| Formula | Space group | Method | Result |
|---|---|---|---|
| monoclinic P6H6S6 | No. 14 | ML-r2SCAN + spin-orbit coupling | spin splitting of the valence band 0.00 meV |
| rhombohedral Sc6TeS6 | No. 148 | ML-r²SCAN | ρλ 22.1 ×10⁻¹⁶ Ω m² |